ML-r2SCAN predicts that Ba2ScNbO6 (space group #225) has a shear modulus of 102 GPa.

ML-r2SCAN+U predicts that LuZrTi3B3O14 (space group #166) has a bulk modulus of 205 GPa.

ML-HSE06 predicts that a vacant oxygen site in lutetium orthoniobate (LuNbO4) (space group #13) (remark: further charges may be stable) has a transition level above valence band (0/-1) of 4.43 eV.

ML-r2SCAN gives ScMgRhGa (space group #121) a bulk modulus of 100 GPa.

an ML model of the study of adsorption in HSE06+D4 (starting from r2SCAN's structures) predicts that the (311) surface of Mn2Tl2O7 (space group #227) has an adsorption energy of H by HSE06+D4 of -2.29 eV.

ML-r2SCAN predicts that amorphous 38.2SiO2-18.5Ta2O5-34.4SrO-8.9Al2O3 (mol%) (remark: a learned potential made the glass) has an estimated gap with tail states of 4.10 eV.

ML-r2SCAN gives the (113) surface of Rh4ZnFe2 (space group #123) a work function of 4.71 eV.

an ML model of a learned potential gives amorphous As25Ga18Se30Te27 a density of 4.89 g/cm³.

ML-HSE06 gives BH22C7N2Cl (space group #82) an estimated band gap of 7.12 eV.

ML-r2SCAN+rVV10 predicts that a film of tetragonal BiOF (001) on rhombohedral Sb (0001) (remark: this method failed a lab check) has a work of separation of 0.35 J/m².

ML-r2SCAN+rVV10 predicts that amorphous 85.7MgO-14.3La2O3 (mol%) (remark: a learned potential made the glass) has a Young's modulus of 104 GPa.

ML-evGW0 gives SrY2S4 (space group #62) an estimated band gap of 3.58 eV.

ML-r2SCAN gives Mg2Ir2Al (space group #127) a bulk modulus of 133 GPa.

ML-r2SCAN+rVV10 with HSE06 band edges gives WSSe monolayer (S side down) in contact with Y (10-10) (remark: this method failed a lab check) an electron barrier of 0.76 eV.

ML-r2SCAN predicts that the (10-2) surface of As6O13 (space group #11) has a surface energy of 0.35 J/m².

ML-r2SCAN gives Mg5IrPd4 (space group P4/mmm) a formation energy of -0.64 eV per atom.

an ML model of the study of adsorption in HSE06+D4 (starting from r2SCAN's structures) predicts that the (001) surface of Mg7NiO8 (space group #123) has an adsorption energy of OH by HSE06+D4 of 1.95 eV.

ML-r2SCAN gives amorphous Ta0.39Si0.38Y0.17Ti0.06O1.535N0.384 (remark: a learned potential made the glass) an estimated gap with tail states of 2.75 eV.

an ML model of a learned potential predicts that amorphous Si0.5Ta0.43Y0.07O1.99N0.127 has a density of 4.62 g/cm³.

ML-r2SCAN gives the W3Ni–Al2O3 interface, interfacial oxygen 7 nm⁻² (remark: a learned potential made the glass) a unrelaxed work of separation of 1.68 J/m².

ML-r2SCAN+rVV10 predicts that InTa4Te8 (space group #216) has a shear modulus of 29.3 GPa.

ML-HSE06+D3 predicts that Sc3O2(OH)4F (space group #11) has a formation energy of -2.66 eV per atom.

ML-r2SCAN predicts that CsAg5Te2Pd9Se3 (space group #139) has a bulk modulus of 49.9 GPa.

ML-r2SCAN predicts that LaAu3B7 (space group #167) has a phonon-limited resistivity at 300 K of 35.7 μΩ cm.

ML-GW (G0W0 from HSE06) gives MgCdSeS2O (space group P-4) an estimated band gap of 3.16 eV.

ML-r2SCAN+rVV10 gives the (211) surface of La2Th2O7 (space group #227) a surface energy of 1.50 J/m².

ML-r2SCAN+rVV10 predicts that NiAl(110) on Ti-ended Ti2GaC(0001) (211 MAX structure) (remark: this method failed a lab check) has a work of separation of 4.24 J/m².

ML-r2SCAN+rVV10 with HSE06 band edges predicts that monolayer InSe on Ag(100) (remark: this method failed a lab check) has an electron barrier of 0.12 eV.

ML-r2SCAN gives a neutral O vacancy in La2AlP2O (space group C2/m) (O-rich) a formation energy of 6.25 eV.

ML-r2SCAN+rVV10 predicts that amorphous Si62Zr38 oxide (remark: a learned potential made the glass) has a Young's modulus of 76 GPa.

ML-r2SCAN+rVV10 predicts that C4Se5S10N6 (space group #2) has a formation energy of 0.26 eV per atom.

ML-r2SCAN predicts that Mg5Zr15AlV3Au8 (space group #115) has a shear modulus of 48.5 GPa.